Output of a DFT surrogate for materials that may not exist:

| compound | symmetry | system | functional | energy to exchange two nearby atoms [eV] |
|---|---|---|---|---|
| TiFeGe | P-62m | Fe and Ti on each other's sites, charge: 0 | ML-r2SCAN | 1.53 |
| Ni5ZnSe | P4/mmm | Ni and Zn on each other's sites, charge: 0 | ML-r2SCAN | 0.82 |
| BaPtCuSn2 | P4/nmm | (Pt_Cu + Cu_Pt) defect complex, charge: 0 | ML-r2SCAN | 0.40 |
| Fe3GeSb | R-3m | (Fe_Sb + Sb_Fe) defect complex, charge: 0 | ML-r2SCAN | 2.85 |
| MgZn3Te4 | P-43m | Zn and Mg on each other's sites, charge: 0 | ML-r2SCAN+rVV10 | -0.09 |
| Na2CaPaAg2S8 | P2/m | (Pa_Ca + Ca_Pa) defect complex, charge: 0 | ML-r2SCAN | 0.23 |
| AgNb2Se4 | P3m1 | (Nb_Ag + Ag_Nb) defect complex, charge: 0 | ML-r2SCAN | 2.67 |
| AgZnGaSe3 | Cm | (Zn_Ag + Ag_Zn) defect complex, charge: 0 | ML-r2SCAN+rVV10 | 0.05 |